Estimated by a model fitted to DFT

silicon, Cu_i-Si_i pair by surrogate HSE06 -> binding energy (positive if they attract) (Cu_i(0) + Si_i(0) → Cu_i–Si_i(0)) 1.43 eV